Output of a DFT surrogate for possibly hypothetical materials (not calculations).

zirconium-carbon-nitrogen glass (11 at.% Zr, 45 at.% C and 44 at.% N, density 2.467 g/cm³) by ML-r2SCAN+rVV10 (remark: a learned potential made the glass) => formation energy E_f -0.44 eV/atom
Sn16.7In9.4W4.3Zr3O66.6 glass by ML-r2SCAN+rVV10 (remark: a learned potential made the glass) => formation energy E_f -2.00 eV/atom
germanium-selenium-sulfur glass (7 at.% Ge, 37 at.% Se and 56 at.% S) by ML-r2SCAN+rVV10 (remark: a learned potential made the glass) => formation energy E_f 0.04 eV/atom
Te22.4B5.7Ta5.3O66.6 glass by ML-r2SCAN+rVV10 (remark: a learned potential made the glass) => formation energy E_f -1.62 eV/atom
amorphous Si55Ge28Sr17 oxide by ML-r2SCAN+rVV10 (remark: a learned potential made the glass) => formation energy E_f -2.68 eV/atom
Si21.8Al12.9Y2.2O56.8N6.3 glass by ML-r2SCAN+rVV10 (remark: a learned potential made the glass) => formation energy E_f -2.86 eV/atom
amorphous Ta73Ge14Fe13 oxide by ML-r2SCAN+rVV10 (remark: a learned potential made the glass) => formation energy E_f -2.78 eV/atom
SiB8.6C6.6N3.8 glass (density 2.765 g/cm³) by ML-r2SCAN+rVV10 (remark: a learned potential made the glass) => formation energy E_f -0.08 eV/atom